Values estimated by a neural network for possibly hypothetical materials (not calculations).

When Sc4PdCu2Zn (R-3m, rhombohedral) is calculated with ML-r²SCAN (remark: probably metallic, and in good metals electrons carry most of the heat), the glass limit of κ_lat is 0.9 W/(m·K).
We ran ML-r²SCAN on AuZnIn4 (P4/mmm) and found that its net spin moment is 0.00 Bohr magnetons per atom.
When Na2CN2 (I4/mmm, tetragonal) is calculated with ML-r²SCAN, the average energy of the polar longitudinal-optic modes is 51 meV.
When Ca2Fe2Si4NiPt (P4/mmm, tetragonal) is calculated with ML-r²SCAN, the maximum spin moment within an atomic sphere is 1.9 μ_B.